# Neural-network predictions for known or invented materials

With ML-DFT-r2SCAN, we obtain for the (1 2 1) surface plane of strontium calcium selenide SrCaSe4 [Imm2, #44] a specific surface energy of 0.42 J/m^2.
With ML-r²SCAN+rVV10 with HSE06 band edges, we obtain for the Cu(110)/1L-MoSe2 contact (remark: this method failed a lab check) an n-SBH of 0.59 eV.
With ML-DFT-HSE06, we obtain for Zn(Pd) in sodium zinc palladium oxide Na2ZnPdO5 [Cmc2_1, #36] (remark: further charges may be stable) a (0/−1) acceptor level above the valence band of 0.75 eV.
Calculations on the (111) surface of RaIrAl4 [Pmma] with ML-DFT-r2SCAN yield a specific surface energy of 0.96 J/m^2.